These calculated values have been blurred a little, so none is exact

According to approximate HSE, the P-S pair (P_{Si}–S_{C}) in 4H-CSi (space group P63mc, #186) has a transition level ε(3+/2+) measured from the VBM of 1.44 eV.